A fitted model's guesses for real and hypothetical materials.

hexagonal TiNb4S8 in P6_3/mmc, no. 194; ML-DFT-r2SCAN; volume per atom 18.4 Å³/atom
amorphous Ir59Ta34Al7 oxide; ML-r²SCAN+rVV10 (remark: a learned potential made the glass); average coordination number of the cations 5.19